Q: What does ML-hybrid DFT (HSE06) give for the Dy_Cd defect in BeCdSn2As4 (space group I-4, #82) (remark: further charges may be stable; 4f levels left out)?
A: The (+/0) CTL below the CBM is 0.01 eV.